NiBi (P21/m)
functional: ML-r2SCAN+rVV10
solar energy absorption of an opaque layer: 33.9 %

Li4ScPd3 (Immm)
functional: ML-r²SCAN
solar energy absorption of an opaque layer: 36.4 %

orthorhombic InAlIrCa (Cmc2<sub>1</sub>, no. 36)
functional: ML-r²SCAN
solar energy absorption of an opaque layer: 39.6 %

rhombohedral Y<sub>3</sub>Ca (R-3m, no. 166)
functional: ML-r²SCAN
solar energy absorption of an opaque layer: 43.2 %